At the ML-HSE06 + spin-orbit coupling level, In0.3125Ga0.6875As0.0625Sb0.9375/In0.9375Al0.0625As0.5P0.5 on In0.625Al0.375As(001) (remark: this method failed a lab check) shows a hole barrier from In0.3125Ga0.6875As0.0625Sb0.9375 into In0.9375Al0.0625As0.5P0.5 of 1.08 eV.

At the ML-r2SCAN+rVV10 level, GaTiSbO6 (Amm2) shows a hole effective mass mh* of 1.76 m_e.

According to ML-r2SCAN, a single aluminum impurity atom in Rh has a heat of solution with respect to the pure elemental solute of -2.01 eV.

At the ML-r2SCAN+U level, Mn2Cr2GaFe4O16 (P21/m) shows a modulus of rigidity (G) of 85 GPa.

According to ML-r2SCAN+rVV10, Ba2Mg3Ta2As2Se4O12 (R3m) has a ΔHf of -2.38 eV atom⁻¹.

According to ML-r2SCAN+rVV10, Al4In4As4Se3O3 (I-4) has a bulk modulus B0 of 50.7 GPa.

At the ML-r2SCAN level, an Au3Si gate electrode on amorphous HfO2 (remark: a learned potential made the glass) shows an unrelaxed interfacial separation energy per unit area of 1.36 J m⁻².

According to ML-r2SCAN+rVV10 with HSE06 band edges, cubic Nb3Sn(110)/orthorhombic ZnSiN2(100) (remark: this method failed a lab check) has an n-SBH of 2.21 eV.

According to ML-r2SCAN, Ni2Ga3 on Si(001), with W segregated at the interface has an interfacial energy γ of 1.12 J m⁻².

At the ML-HSE06 level, Tl2NpSnSe4 (P2/m) shows a predicted energy gap of 0.58 eV.

According to ML-r2SCAN+rVV10, a Cu(111)/TiSi2(111) (C54 type) stack (remark: this method failed a lab check) has an interfacial cleavage energy of 2.76 J m⁻².

According to ML-r2SCAN+U, the (101) face of Sr2MnO4 (I4/mmm) (from the bulk band edges) has a VBM depth below vacuum of 4.41 eV.